Estimates for ideal, clean interfaces

estimated r2SCAN+rVV10 predicts that a CaZnF₄ (101)/CaF₂ (111) stack has an ideal work of separation of 0.74 J/m2.
estimated r2SCAN+rVV10 predicts that a PtAl (110)/PtCoO₂ (011̄2) stack has an ideal work of separation of 2.31 J/m2.
estimated r2SCAN+rVV10 gives a Re (101̄0)/Co₂Si (101) stack an ideal work of separation of 5.53 J/m2.
estimated r2SCAN+rVV10 gives Fd-3m Ti2C(100) on P213 CoSi(100) an ideal work of separation of 3.94 J/m2.
estimated r2SCAN+rVV10 predicts that a ThTe (111)/NdHg (111) stack has an ideal work of separation of 2.32 J/m2.
estimated r2SCAN+rVV10 gives P63/mmc Ti2AlN(0001) on P-3m1 BaMg2Bi2(0001) (remark: this method failed a lab check: work of separation) an ideal work of separation of 2.21 J/m2.
estimated r2SCAN+rVV10 gives an Ag₂BaGeS₄ (110)/LiNbO₂ (0001) stack an ideal work of separation of 0.8 J/m2.
estimated r2SCAN+rVV10 predicts that a Hf₅Si₃ (101̄0)/Cu₂SnS₃ (010) stack (remark: this method failed a lab check: work of separation) has an ideal work of separation of 3.31 J/m2.
estimated r2SCAN+rVV10 predicts that a Ti₄O₅ (100)/Ta (100) stack has an ideal work of separation of 3.06 J/m2.
estimated r2SCAN+rVV10 predicts that Pm-3m VTc(110) on C2/m Ta2Te3(20-1) has an ideal work of separation of 1.68 J/m2.
estimated r2SCAN+rVV10 gives a Pt₂Si (112)/Ba₂ZrO₄ (001) stack (remark: this method failed a lab check: work of separation) an ideal work of separation of 1.29 J/m2.
estimated r2SCAN+rVV10 gives a ZnO (101̄0)/ferroelectric orthorhombic ZrO₂ (100) stack an ideal work of separation of 1.59 J/m2.
estimated r2SCAN+rVV10 gives an YGe₃ (010)/Ti₅Si₃ (101̄1) stack an ideal work of separation of 3.37 J/m2.
estimated r2SCAN+rVV10 gives Fm-3m Na2O(110) on P4/nmm LaCuOS(001) an ideal work of separation of 1.25 J/m2.
estimated r2SCAN+rVV10 gives P4/mmm MnIr(110) on Pnma Ni2Si(101) an ideal work of separation of 4.32 J/m2.
estimated r2SCAN+rVV10 predicts that a TiO₂ (101) [I4₁/amd]/Sr₃BiN (110) stack has an ideal work of separation of 1.09 J/m2.
estimated r2SCAN+rVV10 gives a Cu₆Sn₅ (001)/Zr₃Ge (100) stack an ideal work of separation of 3.04 J/m2.
estimated r2SCAN+rVV10 gives P63/mmc AgCoO2(0001) on P42/ncm AuBr(001) an ideal work of separation of 0.78 J/m2.
estimated r2SCAN+rVV10 gives I41/a SrMoO4(001) on P63/mmc MoS2(0001) an ideal work of separation of 0.32 J/m2.
estimated r2SCAN+rVV10 predicts that a Be (0001)/CaMg₂Sb₂ (0001) stack (remark: this method failed a lab check: work of separation) has an ideal work of separation of 0.99 J/m2.
estimated r2SCAN+rVV10 gives a ScNi₂ (111)/Ta₂C (0001) stack an ideal work of separation of 5.19 J/m2.
estimated r2SCAN+rVV10 predicts that a TaIrTe₄ (001)/tetragonal ZrO₂ (101) stack (remark: this method failed a lab check: work of separation) has an ideal work of separation of 0.43 J/m2.
estimated r2SCAN+rVV10 predicts that a CuInSe₂ (101)/Rb₂HgO₂ (001) stack has an ideal work of separation of 0.21 J/m2.
estimated r2SCAN+rVV10 predicts that a ZrSi (001)/YTaO₄ (010) stack (remark: this method failed a lab check: work of separation) has an ideal work of separation of 1.38 J/m2.
estimated r2SCAN+rVV10 gives a ThOTe (001)/RbI (100) stack an ideal work of separation of 0.18 J/m2.
estimated r2SCAN+rVV10 predicts that F-43m NiMnSb(100) on Fm-3m PbTe(100) (remark: this method failed a lab check: work of separation) has an ideal work of separation of 1.53 J/m2.
estimated r2SCAN+rVV10 gives the Be (0001)/GaN (101̄0) (wurtzite structure) interface (remark: this method failed its lab check) an ideal work of separation of 1.92 J/m2.
estimated r2SCAN+rVV10 predicts that a TbHg (110)/InTaO₄ (110) stack (remark: this method failed a lab check: work of separation) has an ideal work of separation of 2.72 J/m2.
estimated r2SCAN+rVV10 predicts that a MoSi₂ (101)/hexagonal Co (101̄0) stack has an ideal work of separation of 4.09 J/m2.
estimated r2SCAN+rVV10 gives a Lu (0001)/LaPd₃ (100) stack an ideal work of separation of 4.34 J/m2.
estimated r2SCAN+rVV10 gives a LaRu₂ (100)/Ho (101̄0) stack an ideal work of separation of 3.53 J/m2.
estimated r2SCAN+rVV10 predicts that P63/mmc Ti(0001) on R-3m Al4C3(0001) (remark: this method failed a lab check: work of separation) has an ideal work of separation of 2.33 J/m2.